a-SiO2/(Ca,Eu)O_x/a-HfO2 (Ca:Eu = 75:25 in the interlayer)
functional: ML-r2SCAN meta-GGA
remark: a learned potential made the glass; this method failed a lab check; the HfO2 is largely crystalline
threshold shift: -0.768 V

Nb3O (space group R-3c)
functional: ML-r2SCAN meta-GGA
resistivity at 300 K: 59 μΩ cm

amorphous Cu69Si17P14 oxide
functional: ML-r2SCAN meta-GGA
remark: a learned potential made the glass
static dielectric constant: 9.2

ZrZn contact to AlSb(110)
functional: ML-r2SCAN meta-GGA
interface energy: 0.47 J/m²